Estimates for ideal, clean interfaces

surrogate r2SCAN+rVV10 run on BaTiF6(10-10) on Sc4C3(100) finished: ideal work of separation (W_sep) = 1.55 J/m^2
surrogate r2SCAN+rVV10 run on Rh(111) in contact with ε-TaN-type TaN(11−20) (remark: this method has passed no lab check, and failed one on pairs that react) finished: separation work = 2.95 J/m^2
surrogate r2SCAN+rVV10 run on Nb3B2(110) on Pd16S7(110) finished: ideal work of separation (W_sep) = 4.31 J/m^2
surrogate r2SCAN+rVV10 run on ZrSi2(001) on LaS(100) finished: ideal work of separation (W_sep) = 1.43 J/m^2
surrogate r2SCAN+rVV10 run on RbSmO2(10-14) on La2O2S(0001) finished: ideal work of separation (W_sep) = 0.84 J/m^2
surrogate r2SCAN+rVV10 run on PtSi(011) on InGaO3(0001) (remark: this method failed a lab check: work of separation) finished: ideal work of separation (W_sep) = 2.86 J/m^2
surrogate r2SCAN+rVV10 run on IrAs3(100) on Ba2ZnN2(001) finished: ideal work of separation (W_sep) = 1.27 J/m^2
surrogate r2SCAN+rVV10 run on Pnma CoB(001) on I4/mmm Ca2ZnN2(110) (remark: this method failed a lab check: work of separation) finished: ideal work of separation (W_sep) = 2.07 J/m^2
surrogate r2SCAN+rVV10 run on KN3(112) on LiBr(100) finished: ideal work of separation (W_sep) = 0.31 J/m^2
surrogate r2SCAN+rVV10 run on Ni(001) on Li2O(110) (antifluorite structure) (remark: this method failed a lab check: a work of adhesion's change between two substrates) finished: separation work = 1.42 J/m^2
surrogate r2SCAN+rVV10 run on V(110) in contact with N-terminated Ta2N(0001) (remark: this method has passed no lab check, and failed one on pairs that react) finished: separation work = 5.54 J/m^2
surrogate r2SCAN+rVV10 run on Cmcm ScSi(010) on Cmcm LaRh(010) finished: ideal work of separation (W_sep) = 1.58 J/m^2
surrogate r2SCAN+rVV10 run on ScAl3(111) on Ti2AlN(0001) finished: ideal work of separation (W_sep) = 4.26 J/m^2
surrogate r2SCAN+rVV10 run on TmAu(110) on AlInN2(010) [wurtzite (10-10)] (remark: this method failed a lab check: work of separation) finished: ideal work of separation (W_sep) = 2.66 J/m^2
surrogate r2SCAN+rVV10 run on ZrC(100) on Ge(111) (remark: this method failed a lab check: work of separation) finished: ideal work of separation (W_sep) = 2.09 J/m^2
surrogate r2SCAN+rVV10 run on Pb(001) in contact with TiB(210) (remark: this method has passed no lab check, and failed one on pairs that react) finished: separation work = 1.84 J/m^2
surrogate r2SCAN+rVV10 run on Fd-3m LiGa(111) on Fm-3m ZrO2(111) (remark: this method failed a lab check: work of separation) finished: ideal work of separation (W_sep) = 0.78 J/m^2
surrogate r2SCAN+rVV10 run on Cu(100) on Nb3Se4(11-20) finished: ideal work of separation (W_sep) = 1.22 J/m^2
surrogate r2SCAN+rVV10 run on Pm(0001) on TiGe2(010) finished: ideal work of separation (W_sep) = 2.49 J/m^2
surrogate r2SCAN+rVV10 run on Ag2O(110) on AlGaAs2(112) [zincblende (110)] finished: ideal work of separation (W_sep) = 1.97 J/m^2
surrogate r2SCAN+rVV10 run on fcc Co(100) on Rb2TeCl6(111) (remark: this method failed a lab check: work of separation) finished: ideal work of separation (W_sep) = 0.96 J/m^2
surrogate r2SCAN+rVV10 run on P63/mmc Tl(0001) on Fm-3m Au(100) finished: ideal work of separation (W_sep) = 1.77 J/m^2
surrogate r2SCAN+rVV10 run on TaSe3(10-2) on TaB(111) finished: ideal work of separation (W_sep) = 1.63 J/m^2
surrogate r2SCAN+rVV10 run on Tm(0001) on Ru5Si3(110) finished: ideal work of separation (W_sep) = 4.35 J/m^2
surrogate r2SCAN+rVV10 run on CoPt(100) on AgInO2(11-20) (remark: this method failed a lab check: work of separation) finished: ideal work of separation (W_sep) = 2.14 J/m^2
surrogate r2SCAN+rVV10 run on TiSb2(101) on GaAs(110) (remark: this method failed a lab check: work of separation) finished: ideal work of separation (W_sep) = 0.95 J/m^2
surrogate r2SCAN+rVV10 run on Ru(0001) on As(0001) finished: ideal work of separation (W_sep) = 2.27 J/m^2
surrogate r2SCAN+rVV10 run on P42/mnm RuO2(101) on P4/nmm NaMgAs(101) (remark: this method failed a lab check: work of separation) finished: ideal work of separation (W_sep) = 1.16 J/m^2
surrogate r2SCAN+rVV10 run on P42/mnm Ti2N(110) on Fm-3m AcH2(111) finished: ideal work of separation (W_sep) = 1.93 J/m^2
surrogate r2SCAN+rVV10 run on Sm(0001) on ThN(100) finished: ideal work of separation (W_sep) = 2.17 J/m^2
surrogate r2SCAN+rVV10 run on P-3m1 MgAl2C2(0001) on P4mm PbTiO3(100) finished: ideal work of separation (W_sep) = 2.03 J/m^2
surrogate r2SCAN+rVV10 run on Hf5Te4(110) on Ir2P(100) finished: ideal work of separation (W_sep) = 2.91 J/m^2